Surrogate-model predictions

4H-silicon carbide [P6_3mc], (H_i–Pd_C) defect complex by estimated HSE06 -> binding energy (positive if they attract) (Pd_C(-1) + H_i(-1) → Pd_C–H_i(-2)) 0.63 eV
monoclinic ZrO2 [P21/c], Ga on Zr's site next to S on O's site by estimated HSE06 -> binding energy (positive if they attract) (Ga_Zr(-1) + S_O(0) → Ga_Zr–S_O(-1)) 1.25 eV
wurtzite gallium(III) nitride, (Be_i–V_N) defect complex by estimated HSE06 -> binding energy (positive if they attract) (v_N(+1) + Be_i(+2) → v_N–Be_i(+3)) -0.49 eV
θ-aluminum oxide [C2/m], (F_i–As_O) defect complex by surrogate HSE06 -> binding energy (positive if they attract) (Fermi level at the valence band's top) 2.54 eV